Machine-learning estimates, not calculations

According to ML-predicted HSE06, the Lu_Al substitutional defect adjacent to a single Li interstitial in α-Al2O3 (remark: shallow levels aren't counted) has a CBM-referenced depth of ε(+2/+1) of 7.94 eV.
At the ML-predicted HSE06 level, Fe on Si's site next to P on Si's site in α-quartz SiO2 shows a neutral binding energy of 5.52 eV.
According to ML-HSE06, the nearest-neighbour configuration of substitutional B on the La site and one C atom in place of a host La atom in rhombohedral LaAlO3 has a charge-conserving binding energy for B_La(0) + C_La(-1) → B_La–C_La(-1) of 1.47 eV.
According to ML-predicted HSE06, the Sn_Si-V_Si complex in 4H-SiC (remark: shallow levels aren't counted) has a transition level above valence band (+1/0) of 0.04 eV.
At the estimated HSE06 level, interstitial Co next to interstitial F in wurtzite GaN (P63mc) shows a stabilization energy of the pair in Co_i(+2) + F_i(-1) → Co_i–F_i(+1) of 1.42 eV.
According to ML-estimated HSE06, the Mg-on-Hf substitution with a single P atom replacing O as its nearest neighbour in monoclinic HfO2 (P21/c) (remark: shallow levels aren't counted) has a +5/+3 charge-state transition energy above the VBM of 1.27 eV.
At the surrogate HSE06 level, Cl at a site normally held by S paired with one Te atom in place of a host S atom at nearest-neighbour distance in molybdenite (MoS2) (P63/mmc) shows a reaction energy gain for Cl_S(0) + Te_S(0) → Cl_S–Te_S(0) of -0.02 eV.
According to ML-estimated HSE06, W on Ga's site next to Zn on Ga's site in zinc-blende GaAs (F-43m) has a binding energy (positive if they attract) (between neutral defects) of 1.34 eV.
At the ML-predicted HSE06 level, the C_O-Mg_Ti complex in anatase TiO2 (I41/amd) shows an equilibrium binding energy at mid-gap of 1.91 eV.
According to estimated HSE06, one C atom in place of a host Mg atom in the first coordination shell of In on the Mg sublattice in MgO (Fm-3m) has a fixed-charge binding energy for C_Mg(-3) + In_Mg(0) + e⁻ → C_Mg–In_Mg(-4) of 2.5 eV.
At the ML-HSE06 level, the Mo_Ga substitutional defect next to Mo occupying one Ga site in β-Ga2O3 (remark: shallow levels aren't counted) shows a +2/+1 level relative to the VBM of 2.72 eV.
According to ML-predicted HSE06, the first-neighbour pair formed by Mn at a site normally held by Hf and the W-on-Hf substitution in HfZrO4 (Pc) (an ordered alloy) (remark: shallow levels aren't counted) has a -1/-2 level, VBM-referenced of 3.9 eV.